Learned estimates of DFT results (not first-principles results).

ML-r2SCAN+rVV10 run on hexagonal NiAs(10-10)/rhombohedral LaAlO3(0001) interface (remark: this method failed a lab check) finished: ideal work of separation = 0.67 J/m^2
ML-r2SCAN+rVV10 run on hexagonal AuSn(10-10)/spinel ZnAl2S4(110) interface (remark: this method failed a lab check) finished: ideal work of separation = 0.60 J/m^2
ML-r2SCAN run on SnAl2Sr2O7 (space group P21) finished: electron effective mass m* = 0.46 mₑ
ML-RPBE run on Al5NiSc9Te2(001) (space group I4mm) finished: H adsorption energy (RPBE) = -0.28 eV
ML-r2SCAN run on Zn2BaF6 (space group P-31m) finished: electron effective mass m* = 0.54 mₑ
ML-r2SCAN run on SnBeMg2S4(112) (space group I-42m) finished: fluorine adsorption energy calculated with the r²SCAN functional = -0.85 eV
ML-r2SCAN+rVV10 with HSE06 band edges run on R-3m KDyS2(10-14) on R-3m NaErS2(10-14) (remark: 4f levels left out) finished: VBM of the film relative to the substrate = 0.05 eV
ML-r2SCAN+rVV10 with HSE06 band edges run on Ga2Cu2Te3S (space group C2), nitrogen atom occupying a sulfur lattice site (N_S) (remark: further charges may be stable) finished: charge-state transition level (0/−) referenced to the VBM = 0.02 eV